Approximate values from a learned model for known or invented materials.

Formula & Symmetry & Case & Functional & Result \\
\hline
RaSi2S5 & Fd-3m & (221) surface & ML-r2SCAN & ionization energy 5.57 eV \\
β-Ga₂O₃(100) with a GdSi₂ overlayer & - & - & ML-r2SCAN & interface energy -2.85 J/m² \\